Estimates, from a fitted model

Columns: ML-estimated lattice thermal conductivity κ_L [W/m·K]; ML-estimated Debye temperature [kelvins]
Sc0.4Lu0.6AuSn: 6.1 270
GaIr2 (I4/mcm, No. 140): 3.6 280
Al0.848Co0.247Ni0.741Ge0.164: 5.8 470
AsBe3CuEu2Sb3: 3.2 260
ZrNiBi: 4.4 260
Zr2InAs3: 3.5 290
RuPt3: 8 310
YbCd2As2: 2.4 220
AgLuS2: 1.4 210
ErBe2Sb2: 9 290
AlSb2Te: 3.1 210
K0.68Rb0.12CoAs: 3.2 230
F-43m Nb0.86CoV0.1Sb0.9: 4.4 350
GeBiTe3: 0.73 160
CaAgAs2: 1.3 260
AgLaGa4S8: 1.6 270